| Crystal | Functional | Remark | Schottky barrier to the conduction band [eV] |
|---|---|---|---|
| monolayer TiS3 on Re(0001) | ML-r²SCAN+rVV10 with HSE06 band edges | this method failed a lab check | 0.02 |
| 1L WSSe (Se side down)/PtTe interface | ML-r²SCAN+rVV10 with HSE06 band edges | this method failed a lab check | 1.44 |
| 1L SnO/TaN(110) interface | ML-r²SCAN+rVV10 with HSE06 band edges | this method failed a lab check | 1.80 |
| 1L MoS2/Bi(01-12) interface | ML-r²SCAN+rVV10 with HSE06 band edges | this method failed a lab check | 0.35 |
| 1L ZrS3/VS2 interface | ML-r²SCAN+rVV10 with HSE06 band edges | this method failed a lab check | 0.95 |
| 1L α-In2Se3 (tetrahedral In down)/TaN(110) interface | ML-r²SCAN+rVV10 with HSE06 band edges | this method failed a lab check | 0.47 |
| 1L SnSe2/Ag(110) interface | ML-r²SCAN+rVV10 with HSE06 band edges | this method failed a lab check | 0.02 |
| 1L TiS3/Pt(111) interface | ML-r²SCAN+rVV10 with HSE06 band edges | this method failed a lab check | 0.24 |
| monolayer SnS on TaC(100) | ML-r²SCAN+rVV10 with HSE06 band edges | this method failed a lab check | 0.54 |
| 1L GaS/Y(0001) interface | ML-r²SCAN+rVV10 with HSE06 band edges | this method failed a lab check | 1.59 |
| 1L SnSe/graphite interface | ML-r²SCAN+rVV10 with HSE06 band edges | this method failed a lab check | 1.34 |
| 1L MoSi2N4/Pt(111) interface | ML-r²SCAN+rVV10 with HSE06 band edges | this method failed a lab check | 1.39 |
| 1L PbI2/W(100) interface | ML-r²SCAN+rVV10 with HSE06 band edges | this method failed a lab check | 1.17 |
| monolayer MoSe2 on Pb(111) | ML-r²SCAN+rVV10 with HSE06 band edges | this method failed a lab check | 0.48 |
| 1L antimonene/Bi(0001) interface | ML-r²SCAN+rVV10 with HSE06 band edges | this method failed a lab check | 0.56 |
| 1L BiOI/Ti2CCl2 interface | ML-r²SCAN+rVV10 with HSE06 band edges | this method failed a lab check | -0.04 |